ML-r2SCAN with HSE06 band edges predicts that Si(111) covered by BaSi6 (remark: this method failed a lab check) has a Schottky barrier Φ_n of 0.66 eV.

ML-r2SCAN with HSE06 band edges gives AlGaN2(0001) covered by ScSi (remark: this method failed a lab check) a Schottky barrier Φ_n of 0.82 eV.

ML-r2SCAN with HSE06 band edges predicts that GaN(000-1) covered by VNi2 (remark: this method failed a lab check) has a Schottky barrier Φ_n of 0.77 eV.

ML-r2SCAN with HSE06 band edges predicts that SiGe(001) covered by LaCu2 (remark: this method failed a lab check) has a Schottky barrier Φ_n of 0.37 eV.

ML-r2SCAN with HSE06 band edges predicts that Hf4CuSi4 on F-terminated diamond(111) (remark: this method failed a lab check) has a Schottky barrier Φ_n of 0.39 eV.

ML-r2SCAN with HSE06 band edges gives H-terminated diamond(001) covered by ZrPd3 (remark: this method failed a lab check) a Schottky barrier Φ_n of 4.62 eV.

ML-r2SCAN with HSE06 band edges predicts that ZnO(000-1) covered by V2Ga5 (remark: this method failed a lab check) has a Schottky barrier Φ_n of -0.26 eV.

ML-r2SCAN with HSE06 band edges gives Tb on AlGaN2(0001) (remark: this method failed a lab check; 4f levels left out) a Schottky barrier Φ_n of 1.03 eV.

ML-r2SCAN with HSE06 band edges gives Si(111) covered by Pd2Ga, with Ti segregation (remark: this method failed a lab check) a Schottky barrier Φ_n of 0.55 eV.

ML-r2SCAN with HSE06 band edges predicts that TiIr on Si(111) (remark: this method failed a lab check) has a Schottky barrier Φ_n of 0.40 eV.

ML-r2SCAN with HSE06 band edges predicts that N-terminated diamond(111) covered by MgAu (remark: this method failed a lab check) has a Schottky barrier Φ_n of 0.48 eV.

ML-r2SCAN with HSE06 band edges predicts that Ge(110) covered by Pt5Ga3 (remark: this method failed a lab check) has a Schottky barrier Φ_n of 0.63 eV.

ML-r2SCAN with HSE06 band edges predicts that ZnS(110) covered by TaIr (remark: this method failed a lab check) has a Schottky barrier Φ_n of 1.22 eV.

ML-r2SCAN with HSE06 band edges gives TiPt3 on Si(001) (remark: this method failed a lab check) a Schottky barrier Φ_n of 0.61 eV.

ML-r2SCAN with HSE06 band edges predicts that HfAl3 on AlP(001) (remark: this method failed a lab check) has a Schottky barrier Φ_n of 0.49 eV.

ML-r2SCAN with HSE06 band edges predicts that Si(110) covered by VH2 (remark: this method failed a lab check) has a Schottky barrier Φ_n of 0.36 eV.

ML-r2SCAN with HSE06 band edges predicts that AlGaN2(0001) covered by RuZn3 (remark: this method failed a lab check) has a Schottky barrier Φ_n of 1.87 eV.

ML-r2SCAN with HSE06 band edges gives Si(001) covered by ZrNi3 (remark: this method failed a lab check) a Schottky barrier Φ_n of 0.40 eV.

ML-r2SCAN with HSE06 band edges gives ZnO(10-10) covered by TiC (remark: this method failed a lab check) a Schottky barrier Φ_n of -0.21 eV.

ML-r2SCAN with HSE06 band edges predicts that InGaAs2(001) covered by NbPt2 (remark: this method failed a lab check) has a Schottky barrier Φ_n of -0.01 eV.

ML-r2SCAN with HSE06 band edges predicts that VIr on Si(001) (remark: this method failed a lab check) has a Schottky barrier Φ_n of 0.58 eV.

ML-r2SCAN with HSE06 band edges predicts that N-terminated diamond(110) covered by IrGe (remark: this method failed a lab check) has a Schottky barrier Φ_n of 2.52 eV.

ML-r2SCAN with HSE06 band edges gives diamond(110) covered by FeGe (remark: this method failed a lab check) a Schottky barrier Φ_n of 4.20 eV.

ML-r2SCAN with HSE06 band edges gives Ge(001) covered by Ni3Sb (remark: this method failed a lab check) a Schottky barrier Φ_n of 0.61 eV.